Estimated by a model fitted to DFT

Q: What does ML-hybrid DFT (HSE06) give for boron at the gallium position next to rhenium at the gallium position (B(Ga)–Re(Ga)) in GaAs (gallium monoarsenide)?
A: The E_b (positive = bound) for (B(Ga)-Re(Ga)) (q = +2) from B(Ga) (q = 0) + Re(Ga) (q = +2) is -0.03 eV.

Task: estimate the estimated hybrid DFT (HSE06) result for silver at the hafnium position next to tungsten at the hafnium position (Ag(Hf)–W(Hf)) in monoclinic hafnium(IV) oxide (remark: shallow levels aren't counted).
Answer: (2+/+) level's depth below the conduction band minimum 5.23 eV

Task: estimate the estimated hybrid DFT (HSE06) result for carbon at the oxygen position next to copper at an interstitial site (C(O)–Cu(i)) in cubic scandium sesquioxide (Ia-3, #206) (remark: shallow levels aren't counted).
Answer: (7+/5+) level relative to the valence band maximum 1.97 eV

Task: estimate the ML-hybrid DFT (HSE06) result for a nitrogen substitutional next to an oxygen substitutional (N(Si)–O(Si)) in Si (elemental silicon).
Answer: E_b (positive = bound) for (N(Si)-O(Si)) (q = 0) from N(Si) (q = 0) + O(Si) (q = 0) 2.67 eV

Q: What does ML-estimated hybrid DFT (HSE06) give for calcium at the molybdenum position next to nickel at the molybdenum position (Ca(Mo)–Ni(Mo)) in molybdenite (moly disulfide) (P6_3/mmc, #194) (remark: shallow levels aren't counted)?
A: The (0/-) level relative to the valence band maximum is 0.33 eV.

Task: estimate the surrogate hybrid DFT (HSE06) result for lithium at the hafnium position next to nitrogen at an interstitial site (Li(Hf)–N(i)) in monoclinic ordered Hf0.5Zr0.5O2 (Pc, #7) (ordered arrangement of the alloy atoms) (remark: shallow levels aren't counted).
Answer: (-/2-) level relative to the valence band maximum 2.9 eV

Task: estimate the ML-predicted hybrid DFT (HSE06) result for strontium at the yttrium position next to a vacant yttrium site (Sr(Y)–Vac(Y)) in C-type yttrium sesquioxide (remark: shallow levels aren't counted).
Answer: (-/4-) level relative to the valence band maximum 2.15 eV

Q: What does estimated hybrid DFT (HSE06) give for interstitial K next to interstitial O in zinc-blende CdTe (F-43m)?
A: The E_b (positive = bound) for (K(i)-O(i)) (q = +1) from K(i) (q = +1) + O(i) (q = 0) is 0.24 eV.

Q: What does ML-estimated hybrid DFT (HSE06) give for tin at the zinc position next to fluorine at an interstitial site (Sn(Zn)–F(i)) in ZnO (zinc monoxide)?
A: The E_b (positive = bound) for neutral pair from neutral constituents is 2.91 eV.

Q: What does ML-predicted hybrid DFT (HSE06) give for niobium at the indium position next to tantalum at the gallium position (Nb(In)–Ta(Ga)) in monoclinic InGaZnO4 (indium gallium zinc oxide) (P2/m, #10) (ordered arrangement of the alloy atoms)?
A: The E_b (positive = bound) for neutral pair from neutral constituents is -0.83 eV.

Task: estimate the surrogate hybrid DFT (HSE06) result for an arsenic substitutional next to chlorine at an interstitial site (As(Ge)–Cl(i)) in Ge (germanium).
Answer: E_b (positive = bound) for (As(Ge)-Cl(i)) (q = +2) from As(Ge) (q = +1) + Cl(i) (q = +1) -0.15 eV

Q: What does ML-predicted hybrid DFT (HSE06) give for silicon at the oxygen position next to titanium at the cerium position (Si(O)–Ti(Ce)) in cubic ceric oxide?
A: The E_b (positive = bound) for (Si(O)-Ti(Ce)) (q = +4) from Si(O) (q = +4) + Ti(Ce) (q = 0) is 1.97 eV.

Q: What does surrogate hybrid DFT (HSE06) give for a vacancy of N next to interstitial Ga in wurtzite GaN (P63mc)?
A: The E_b (positive = bound) for (Vac(N)-Ga(i)) (q = +2) from Vac(N) (q = +1) + Ga(i) (q = +1) is 2.1 eV.

Q: What does ML-hybrid DFT (HSE06) give for sodium at the aluminum position next to yttrium at the aluminum position (Na(Al)–Y(Al)) in θ-aluminum(III) oxide (C2/m, #12)?
A: The E_b (positive = bound) for neutral pair from neutral constituents is 0.38 eV.

Q: What does ML-estimated hybrid DFT (HSE06) give for aluminum at the lanthanum position next to cadmium at the lanthanum position (Al(La)–Cd(La)) in hexagonal lanthanum sesquioxide?
A: The E_b (positive = bound) for (Al(La)-Cd(La)) (q = +1) from Al(La) (q = +1) + Cd(La) (q = 0) is 0.46 eV.

Task: estimate the ML-DFT (r2SCAN) result for Vac(Au)-mediated O(Au) diffusion in Au (gold).
Answer: migration barrier 0.34 eV